## YCl2Br [Cmc21, no. 36], temperature: 300
ML-r²SCAN+rVV10 results
κ_L (avg., isotopically pure, 300 K, r2SCAN-BTE): 1.65 W/m·K

## Ca3(BO3)As [P63/mmc], at 300 K
ML-DFT-r2SCAN results
lattice thermal conductivity κ_pure of isotopically pure material: 3.19 W/m·K

## HfNb2SeN2O3 [P213, no. 198], temperature: 300 K
ML-DFT-r2SCAN results
lattice thermal conductivity κ_pure of isotopically pure material: 5.6 W/m·K

## NiBaTe [P-62m, no. 189], temperature: 300 K
ML-r²SCAN+rVV10 results
lattice thermal conductivity κ_pure of isotopically pure material: 1.11 W/m·K

## Sr6ScNi(InO3)6 [R-3, no. 148], temperature: 300 K
ML-DFT-r2SCAN results
lattice thermal conductivity κ_pure of isotopically pure material: 2.44 W/m·K

## LaMgSbO [P4/nmm, no. 129], temperature: 300 K
ML-DFT-r2SCAN results
lattice thermal conductivity κ_pure of isotopically pure material: 5.2 W/m·K

## Ba3CaTi4O12 [I4/mmm, no. 139], temperature: 300
ML-DFT-r2SCAN results
κ_L (avg., isotopically pure, 300 K, r2SCAN-BTE): 3.23 W/m·K

## Tl2In10Si3S19 [C2, no. 5]
ML-r²SCAN+rVV10 results
κ_L (avg., isotopically pure, 300 K, r2SCAN-BTE): 0.43 W/m·K

## Ge2Sb2Se5 [P-3m1, no. 164], temperature: 300 K
ML-DFT-r2SCAN results
lattice thermal conductivity κ_pure of isotopically pure material: 1.32 W/m·K

## NaCaF3 [R3c, no. 161], temperature: 300
ML-DFT-r2SCAN results
κ_L (avg., isotopically pure, 300 K, r2SCAN-BTE): 3.3 W/m·K

## CuMgScS3 [Cm, no. 8], temperature: 300 K
ML-r²SCAN+rVV10 results
lattice thermal conductivity κ_pure of isotopically pure material: 4.2 W/m·K

## strontium gallium tantalate (Sr2GaTaO6) [I4/m, no. 87], temperature: 300 K
ML-DFT-r2SCAN results
lattice thermal conductivity κ_pure of isotopically pure material: 4.4 W/m·K

## Th3Zr3N8 [Pmmn], temperature: 300
ML-DFT-r2SCAN results
κ_L (avg., isotopically pure, 300 K, r2SCAN-BTE): 3.9 W/m·K

## NaAl5ON5H [C2/m]
ML-DFT-r2SCAN results
κ_L (avg., isotopically pure, 300 K, r2SCAN-BTE): 28.4 W/m·K

## Ti2VTe4 [Cm, no. 8]
ML-DFT-r2SCAN results
κ_L (avg., isotopically pure, 300 K, r2SCAN-BTE): 3.9 W/m·K

## Ba2ScAlS5 [Cmc21, no. 36], temperature: 300 K
ML-r²SCAN+rVV10 results
lattice thermal conductivity κ_pure of isotopically pure material: 2.81 W/m·K

## KLi2AcO3 [Pnma, no. 62], temperature: 300 K
ML-DFT-r2SCAN results
lattice thermal conductivity κ_pure of isotopically pure material: 1.99 W/m·K

## LiMg2AlS4 [Pna21, no. 33]
ML-DFT-r2SCAN results
κ_L (avg., isotopically pure, 300 K, r2SCAN-BTE): 11.2 W/m·K

## Na3Ca4MgMnP5 [P63/mmc, no. 194], temperature: 300 K
ML-r²SCAN+rVV10 results
lattice thermal conductivity κ_pure of isotopically pure material: 2.29 W/m·K

## PbO2H [Cc, no. 9], temperature: 300 K
ML-DFT-r2SCAN results
lattice thermal conductivity κ_pure of isotopically pure material: 1.92 W/m·K

## Mg4ZnCdHg4Te10 [P1, no. 1], temperature: 300
ML-DFT-r2SCAN results
κ_L (avg., isotopically pure, 300 K, r2SCAN-BTE): 0.84 W/m·K

## ScAl10In8Ga11P30 [I-42m, no. 121], temperature: 300 K
ML-DFT-r2SCAN results
lattice thermal conductivity κ_pure of isotopically pure material: 22.9 W/m·K

## tellurium(VI) fluoride (TeF6) [Pnma, no. 62], temperature: 300 K
ML-DFT-r2SCAN results
lattice thermal conductivity κ_pure of isotopically pure material: 0.84 W/m·K

## MgHgTe2 [P-4m2, no. 115]
ML-DFT-r2SCAN results
κ_L (avg., isotopically pure, 300 K, r2SCAN-BTE): 1.34 W/m·K

## Mg2InPN4 [Pc], temperature: 300
ML-DFT-r2SCAN results
κ_L (avg., isotopically pure, 300 K, r2SCAN-BTE): 29.3 W/m·K

## CsAs4F13 [I-4, no. 82]
ML-DFT-r2SCAN results
κ_L (avg., isotopically pure, 300 K, r2SCAN-BTE): 0.46 W/m·K

## SrCa2P2 [P-3m1, no. 164]
ML-r²SCAN+rVV10 results
κ_L (avg., isotopically pure, 300 K, r2SCAN-BTE): 4.2 W/m·K

## NaLi5Zn3S6 [P1, no. 1]
ML-r²SCAN+rVV10 results
κ_L (avg., isotopically pure, 300 K, r2SCAN-BTE): 2.87 W/m·K

## Sr2Mg3ZnN4 [P-3m1, no. 164], temperature: 300 K
ML-DFT-r2SCAN results
lattice thermal conductivity κ_pure of isotopically pure material: 7.3 W/m·K

## Be2SnSiP4 [I-4, no. 82], temperature: 300 K
ML-DFT-r2SCAN results
lattice thermal conductivity κ_pure of isotopically pure material: 48 W/m·K

## PrH21C23N2O14 [Pnma, no. 62]
ML-DFT-r2SCAN results
κ_L (avg., isotopically pure, 300 K, r2SCAN-BTE): 1.33 W/m·K

## Mg4Te4O [Cmce, no. 64], temperature: 300
ML-r²SCAN+rVV10 results
κ_L (avg., isotopically pure, 300 K, r2SCAN-BTE): 1.30 W/m·K